compound  symmetry  system  functional  remark  result
Co alloyed with Sn (T = 800 K)  -  -  ML-r2SCAN  -  free energy change per solute atom on segregation from the bulk to grain boundaries -0.6 eV
amorphous Sb0.4Se0.34S0.26  -  -  ML-r²SCAN+rVV10  a learned potential made the glass  Young's modulus 20 GPa
As2Cu2O12Ti3  P21/c  -  ML-HSE06  -  low-frequency dielectric constant 15
BaC2MgO6  P21/m  Vac_Ba center, at the defect's most favorable μ limit  ML-r²SCAN with HSE06 band edges  further charges may be stable  formation energy with the Fermi level at midgap -0.7 eV
Te(10-10) covered by orthorhombic BaTiO3(010)  -  -  ML-r²SCAN+rVV10 with HSE06 band edges  -  valence band offset Ev(BaTiO3) − Ev(Te) -2.4 eV
W  Pm-3n  dilute-limit Si incorporation  ML-r2SCAN  -  solution energy E_sol (elemental solute reference) 0.2 eV
Cl6K2Sn  Fm-3m  -  ML-r²SCAN+rVV10  -  electron effective mass 0.5 m_e
Mg8InAl2  Imm2  (110) surface  ML-r2SCAN  -  adsorption energy of NH3 calculated with the r²SCAN functional -0.8 eV
amorphous silicon yttrium tantalum oxynitride (Si0.69Y0.21Ta0.1O1.32N0.417)  -  -  ML-HSE06  a learned potential made the glass  estimated band gap including tail states 4.2 eV
amorphous magnesium boron tin oxynitride (Mg0.53B0.26Sn0.21O0.575N0.51)  -  -  ML-r²SCAN+rVV10  a learned potential made the glass  mass per unit volume 3.8 g/cm^3
amorphous Bi48Ta44N8 oxide  -  -  ML-r²SCAN with HSE06's shift  a learned potential made the glass; this method failed a lab check  estimated optical band gap Eg from the Tauc plot 3.9 eV
Tb3Zn2  P42/mnm  (1 0 0) facet  ML-r2SCAN  -  E_vac − EF 3.2 eV
InxGa1−xAs (x = 0.125)/In0.25Al0.75As0.75Sb0.25 heterojunction (substrate: GaAs(001))  -  -  ML-HSE06 + spin-orbit coupling  this method failed a lab check  valence band offset Ev(In0.125Ga0.875As) − Ev(In0.25Al0.75As0.75Sb0.25) -0.1 eV
Ga2O5Se2Tl  P1  -  ML-r²SCAN and r²SCAN+rVV10  -  low-frequency dielectric constant 12
AlxGa1−xAs (x = 0.0625)/Hg0.3125Cd0.5625Mg0.125S heterojunction (substrate: InP(001))  -  -  ML-HSE06 + spin-orbit coupling  this method failed a lab check  valence band offset Ev(Al0.0625Ga0.9375As) − Ev(Hg0.3125Cd0.5625Mg0.125S) 1.2 eV
CrOPSi  P4/nmm  (1 1 0) facet  ML-r2SCAN  -  surface energy 0.5 J m-2